Estimated by a model fitted to DFT

Within ML-r2SCAN+rVV10, P-62m Yb3Si5(10-11) on P4/nmm ZrSiS(001) is found to have a work of separation of 1.02 J/m².
P6/mmm TiB2(0001) on Cmc21 Cs2S3(110) was studied in ML-r2SCAN+rVV10 (remark: this method failed a lab check: work of separation), where its work of separation equals 1.73 J/m².
Co(0001) [P6₃/mmc] on top of PbTiO₃(100) [P4mm] was studied in ML-r2SCAN+rVV10 (remark: this method failed a lab check: work of separation), where its work of separation equals 1.52 J/m².
Within ML-r2SCAN+rVV10, Cu₃Au(110) [Pm3̄m] on top of LaRh₂(110) [Fd3̄m] is found to have a work of separation of 3.55 J/m².